Machine-learning estimates, not calculations

According to ML-predicted HSE06, the Si_C-Li_i complex in 4H-SiC has a defect-pair binding energy for Si_C(0) + Li_i(-1) → Si_C–Li_i(-1) of 0.52 eV. According to surrogate HSE06, an empty P lattice site in the first coordination shell of the C_i defect in zinc-blende GaP has a binding energy (positive if they attract) (between neutral defects) of 2.72 eV. According to ML-HSE06, the nearest-neighbour configuration of a single Hf atom replacing Ga and an extra C atom between lattice sites in alpha-GaN (remark: shallow levels aren't counted) has a transition level above valence band (0/-1) of 3.19 eV. According to estimated HSE06, the Al_Zr-V_O pair in Hf0.5Zr0.5O2 in hafnia's polar orthorhombic form, with Hf and Zr in alternate (001) planes has an equilibrium binding energy at mid-gap of 1.18 eV. According to ML-estimated HSE06, the Si_Zr-W_Zr complex in monoclinic ZrO2 (space group P21/c) has a pair binding energy at total charge 0 of 0.13 eV. According to ML-predicted HSE06, the nearest-neighbour configuration of a single Mg atom replacing Al and substitutional Si on the O site in α-Al2O3 (space group R-3c) (remark: shallow levels aren't counted) has an energy of the -1/-2 transition above the valence band top of 4.87 eV. At the estimated HSE06 level, the nearest-neighbour pair of F substituting for O and the As_Hf substitutional defect in hafnon, HfSiO4 (remark: shallow levels aren't counted) shows a 0/-2 charge-state transition energy above the VBM of 5.32 eV. According to surrogate r2SCAN, mobile interstitial Cr [+3] in BeO (space group P63mc) (wurtzite) has a long-range migration barrier of 2.03 eV. At the ML-estimated HSE06 level, the interstitial Cr atom carrying total charge +2 in HfO2 (monoclinic) shows a migration enthalpy of 3 eV. According to surrogate r2SCAN, the Br interstitial [-1] in CdTe (space group F-43m) (zinc-blende) has a migration energy of 0.81 eV. At the ML-predicted r2SCAN level, Mo_i, q = +6 in Ga2O3 (space group C2/m) (β-phase) shows a kinetic barrier to long-range diffusion of 1.99 eV. According to ML-HSE06, the O_Ge substitutional defect next to substitutional In on the Ge site in germanium (remark: shallow levels aren't counted) has a E_C − ε(0/-1) of 0.18 eV. At the ML-estimated r2SCAN level, Cr(i)^+2 in Si (space group Fd-3m) (diamond-cubic) shows a diffusion barrier of 0.87 eV. At the estimated HSE06 level, a complex of arsenic at a nitrogen site and substitutional zinc on the aluminum sublattice in 2H-AlN (remark: shallow levels aren't counted) shows an energy of the +1/0 transition above the valence band top of 1.41 eV.